Estimates for ideal, clean interfaces

According to ML-estimated r2SCAN+rVV10, titanium monoselenide (10-10) on top of calcium (111) has a work of separation of 1.37 J/m². At the ML-estimated r2SCAN+rVV10 level, Pt3Si (110) on top of lithium oxide (111) (remark: this method failed a lab check: work of separation) shows a work of separation of 1.24 J/m². At the ML-estimated r2SCAN+rVV10 level, manganese arsenide (10-10) on top of dimolybdenum nitride (001) shows a work of separation of 1.99 J/m². At the ML-estimated r2SCAN+rVV10 level, Ccce AuSn4(010) on Fm-3m HfC(100) shows a work of separation of 1.66 J/m². According to ML-estimated r2SCAN+rVV10, copper diselenide (101) on top of holmium monosulfide (100) has a work of separation of 1.51 J/m². At the ML-estimated r2SCAN+rVV10 level, niobium diselenide (0001) on top of tin selenide (111) (Cmcm) (remark: this method failed a lab check: work of separation) shows a work of separation of 0.42 J/m². According to ML-estimated r2SCAN+rVV10, palladium (110) on top of PdHg (101) has a work of separation of 2.68 J/m². According to ML-estimated r2SCAN+rVV10, cadmium (10-11) on top of CaNb2O4 (100) (remark: this method failed a lab check: work of separation) has a work of separation of 1.24 J/m². According to ML-estimated r2SCAN+rVV10, yttrium platinum antimonide (110) on top of copper indium sulfide (110) has a work of separation of 1.28 J/m². According to ML-estimated r2SCAN+rVV10, Im-3m Nb(110) on Pnma Ni2Si(101) has a work of separation of 4.54 J/m². According to ML-estimated r2SCAN+rVV10, barium hexafluorosilicate (11-20) on top of strontium fluoride (111) has a work of separation of 0.49 J/m². According to ML-estimated r2SCAN+rVV10, ScPt (110) on top of scandium antimonide (100) has a work of separation of 1.59 J/m². According to ML-estimated r2SCAN+rVV10, Ti2GaN (0001) on top of LaPb3 (111) has a work of separation of 2.8 J/m². At the ML-estimated r2SCAN+rVV10 level, CZTSe (001) on top of MgBe2N2 (0001) shows a work of separation of 0.57 J/m². According to ML-estimated r2SCAN+rVV10, the lanthanum hexaboride (111)/zirconium (0001) interface (remark: this method has passed no lab check, and failed one on pairs that react) has a work of separation of 3.04 J/m². At the ML-estimated r2SCAN+rVV10 level, the niobium nitride (110)/yttrium (0001) interface (remark: this method has passed no lab check, and failed one on pairs that react) shows a work of separation of 3.86 J/m². According to ML-estimated r2SCAN+rVV10, Sc(0001) on TaN-ended TaN(10−11) (tungsten carbide structure) (remark: this method has passed no lab check, and failed one on pairs that react) has a work of separation of 4.17 J/m². According to ML-estimated r2SCAN+rVV10, P42/mnm TiO2(100) on F-43m SiC(110) has a work of separation of 1.6 J/m². According to ML-estimated r2SCAN+rVV10, iridium (100) on top of Cr3C (011) has a work of separation of 6.02 J/m². According to ML-estimated r2SCAN+rVV10, Fm-3m GeTe(100) on Fm-3m KBr(100) has a work of separation of 0.19 J/m². According to ML-estimated r2SCAN+rVV10, dizirconium silicide (001) on top of LiTl (100) has a work of separation of 2.47 J/m². According to ML-estimated r2SCAN+rVV10, nickel monosilicide (001) on top of nickel (100) has a work of separation of 4.16 J/m². At the ML-estimated r2SCAN+rVV10 level, P-31c Ti3O(0001) on P6/mmm LaGa2(0001) shows a work of separation of 3.45 J/m². At the ML-estimated r2SCAN+rVV10 level, cobalt distannide (100) on top of hafnium (0001) shows a work of separation of 2.79 J/m².